MnCoRbO4 (P2_1/m), (011) surface plane, from the bulk band edges by ML-r2SCAN+U => E_vac − E_VBM 4.54 eV
GeO2 (P21/c), (001) surface, from the bulk band edges by ML-HSE06 hybrid DFT => E_vac − E_VBM 9.47 eV
C30H38N4O6S2 (P-1), (01-1) surface plane, from the bulk band edges by ML-r2SCAN meta-GGA => E_vac − E_VBM 5.27 eV
CoF3 (Pmmn), (010) surface plane, from the bulk band edges by ML-r2SCAN meta-GGA => E_vac − E_VBM 10.11 eV
FeBi4Se7 (C2/m), (112) surface plane, from the bulk band edges by ML-r2SCAN meta-GGA => E_vac − E_VBM 4.72 eV
Ba2CuO3 (P4_2/n), (310) surface plane, from the bulk band edges by ML-r2SCAN meta-GGA => E_vac − E_VBM 3.23 eV
Ca2SiS4 (Fddd), (011) surface plane, from the bulk band edges by ML-HSE06 hybrid DFT => E_vac − E_VBM 6.08 eV
HfCoY2S6 (P2_1/c), (010) surface plane, from the bulk band edges by ML-HSE06 hybrid DFT => E_vac − E_VBM 6.54 eV